Neural-network predictions (not first-principles results)

Calculations on PtTe(0001) (R$\bar{3}$m) on C(100) (Fd$\bar{3}$m), coincidence cell 4 with ML-r2SCAN+rVV10 with HSE06 band edges (remark: this method failed a lab check) yield an electron injection barrier of 4.02 eV. Calculations on the ZrGe$_{2}$–α-Ga$_{2}$O$_{3}$(11$\bar{2}$0) interface with ML-r2SCAN with HSE06 band edges (remark: this method failed a lab check) yield an electron injection barrier of 0.49 eV. With ML-HSE06 + spin-orbit coupling, we obtain for Hg0.625Mg0.375Te/Hg0.25Zn0.25Cd0.5Te on CdTe(001) (remark: this method failed a lab check) an E$_{c}$(second layer) - E$_{c}$(first layer) of 0.18 eV. Calculations on a pair of Al_Sr and Sr_Al antisite defects in rhombohedral BaSrLa$_{3}$Y$_{3}$Al$_{16}$ (R$\bar{3}$m, no. 166) (charge: 0) with ML-DFT-r2SCAN yield an energy required to interchange two atoms on nearby lattice sites of 2.64 eV. With ML-DFT-r2SCAN, we obtain for the (0001) hexagonal InNb$_{3}$Te$_{6}$ surface (P6$_{3}$22, no. 182) a vacuum work function of 4.19 eV. Calculations on triclinic Na$_{2}$CuIrO$_{4}$ (P$\bar{1}$, no. 2) with ML-r2SCANh yield a ΔE$_{f}$ of -1.23 eV/atom. Calculations on the ZrMo$_{2}$–GaN(10$\bar{1}$0) interface with ML-DFT-r2SCAN yield an interfacial energy per unit area (γ$_{int}$) of 0.47 J m-2. With ML-HSE06 + spin-orbit coupling, we obtain for the In$_{0.25}$Ga$_{0.75}$As$_{0.1875}$Sb$_{0.8125}$–In$_{0.9375}$Ga$_{0.0625}$As heterointerface (substrate: InP(001)) (remark: this method failed a lab check) an E$_{c}$(second layer) - E$_{c}$(first layer) of -0.75 eV. With ML-r2SCAN+rVV10, we obtain for amorphous 56.2La$_{2}$O$_{3}$–23.4MgO–12.5HfO$_{2}$–7.8ZrO$_{2}$ (mol%) (remark: a learned potential made the glass) a density ρ of 6.19 g/cm3. Calculations on triclinic Sr$_{20}$OTe$_{19}$ (P$\bar{1}$, no. 2) with ML-DFT-r2SCAN yield an estimated energy gap of 2.13 eV. Calculations on rhombohedral SrGa$_{2}$Pb$_{6}$ (R3, no. 146) with ML-DFT-r2SCAN yield an estimated energy gap of 0.00 eV. With ML-r2SCAN on a learned potential's paths, we obtain for Zn$_{i}$ migration in tetragonal ZnF$_{2}$ (P4$_{2}$/mnm, no. 136) (ion charge: 2, path: the easiest) a migration barrier E$_{m}$ of 0.42 eV. With ML-r2SCAN+D3, we obtain for amorphous As24Ge14Si12S50 (remark: a learned potential made the glass) a formation energy of -0.28 eV/atom. With an ML model of a dielectric-dependent hybrid + spin-orbit coupling, we obtain for the KNb$_{0.5}$Sb$_{0.5}$O$_{3}$–LaScO$_{3}$ heterointerface (substrate: GdScO$_{3}$(001)) (remark: this method failed a lab check) an E$_{v}$(first layer) - E$_{v}$(second layer) of -0.44 eV. With ML-r2SCAN with HSE06 band edges, we obtain for Ni substituting for Mg in orthorhombic Mg$_{2}$GaPN$_{4}$ (Pmn2$_{1}$, no. 31) (growth conditions giving the lowest defect formation energy) (remark: further charges may be stable) a formation energy with the Fermi level at midgap of 1.80 eV. With ML-DFT-r2SCAN, we obtain for the (100) orthorhombic MgGeP$_{2}$ surface (Pna2$_{1}$, no. 33) (from the bulk band edges) an ionization energy of 5.50 eV. Calculations on the (111) tetragonal LaCo$_{4}$B$_{4}$ surface (P4$_{2}$/n, no. 86) with ML-DFT-r2SCAN yield an E$_{surf}$ of 1.95 J m-2. Calculations on P213 CoSi(100) on P6/mmm HfB2(11-20) with ML-r2SCAN+rVV10 (remark: this method failed a lab check) yield a W$_{sep}$ of 3.95 J m-2. With ML-r2SCAN+rVV10 with HSE06 band edges, we obtain for Ni(111) on Mg-ended KMgF3(001) (cubic perovskite structure) an electron injection barrier of 4.71 eV. Calculations on an amorphous SiO$_{2}$–HfO$_{2}$ dielectric stack incorporating a layer of Ba–La–O with cation fractions of 50% Ba and 50% La with ML-DFT-r2SCAN (remark: a learned potential made the glass; this method failed a lab check; the HfO2 is largely crystalline) yield a threshold voltage shift ΔV$_{th}$ of -1.063 V. With ML-r2SCAN with HSE06's shift, we obtain for amorphous 65.2TeO$_{2}$–23.5PbO–7Al$_{2}$O$_{3}$–4.3GeO$_{2}$ (mol%) (remark: a learned potential made the glass; this method failed a lab check) an estimated Tauc bandgap E$_{g}$ of 3.66 eV. Calculations on tetragonal Ti$_{4}$MnRh$_{3}$ (P4/mmm, no. 123) with ML-DFT-r2SCAN yield a bulk elastic modulus of 194 GPa. With ML-HSE06 + spin-orbit coupling, we obtain for the In$_{0.1875}$Ga$_{0.8125}$Sb–GaP$_{0.375}$Sb$_{0.625}$ heterointerface (substrate: InAs(110)) (remark: this method failed a lab check) an E$_{v}$(first layer) - E$_{v}$(second layer) of 0.23 eV. With ML-DFT-r2SCAN, we obtain for tetragonal CuSi$_{12}$NiPb$_{16}$O$_{42}$ (P$\bar{4}$, no. 81) a bulk elastic modulus of 52 GPa. With ML-RPBE, we obtain for the (010) surface of TiCo3Zn2 (Cmmm) a RPBE adsorption energy of N of -0.82 eV. With ML-DFT-HSE06, we obtain for tetragonal Mo$_{4}$CoB$_{2}$P (I4/mcm, no. 140) an estimated energy gap of 0.00 eV. With ML-DFT-r2SCAN, we obtain for the (11$\bar{2}$2) hexagonal BaNi$_{3}$Cu$_{2}$ surface (P6/mmm, no. 191) an E$_{surf}$ of 1.19 J m-2. With an ML model of a dielectric-dependent hybrid + spin-orbit coupling, we obtain for the KNbO$_{3}$–BaSn$_{0.25}$Ti$_{0.75}$O$_{3}$ heterointerface (substrate: YInO$_{3}$(001)) (remark: this method failed a lab check) an E$_{v}$(first layer) - E$_{v}$(second layer) of 0.14 eV. With ML-r2SCAN+rVV10, we obtain for single-layer ZrSe$_{2}$/Ir(111) an unrelaxed work of separation W$_{sep}$ of 1.40 J m-2. With ML-r2SCAN with HSE06 band edges, we obtain for Zr on La's site in La3Mo4O16F (P-1) (in the growth that favours it most) (remark: further charges may be stable) a formation energy with the Fermi level at midgap of 0.36 eV. Calculations on the (10$\bar{1}$) surface plane of monoclinic BrMnO(PO$_{4}$) (P2$_{1}$/c, no. 14) (from the bulk band edges) with ML-r2SCAN+U yield an ionization energy of 7.34 eV. With ML-r2SCAN with HSE06's shift, we obtain for amorphous 80Ta$_{2}$O$_{5}$–20Sc$_{2}$O$_{3}$ (mol%) (remark: a learned potential made the glass; this method failed a lab check) an estimated Tauc bandgap E$_{g}$ of 4.73 eV.